Predictions of a model fitted to DFT for possibly hypothetical materials (not calculations)

[ML-r2SCAN with spin–orbit coupling] Li2SrGeSe4 (space group I-42m): valence spin splitting = 0.05 meV
[ML-r2SCAN shifted to the HSE06 gap] Na4Ag2SbP (space group Amm2): onset of direct absorption at 10 per μm = 1.83 eV